Machine-learning estimates, not calculations

Compound & Theory & Remark & Work per unit area to separate the interface into two free surfaces [J/m2] \\
\hline
hexagonal MoS2(0001)/Li3P(10-10) & ML-estimated r2SCAN+rVV10 & - & 0.33 \\
InBi(001)/Ti3Se4(10-10) & ML-estimated r2SCAN+rVV10 & - & 0.82 \\
In(110)/KZnF3(100) & ML-estimated r2SCAN+rVV10 & this method failed a lab check: work of separation & 0.47 \\
YCu5(0001)/BaAgSb(0001) & ML-estimated r2SCAN+rVV10 & this method failed a lab check: work of separation & 0.88 \\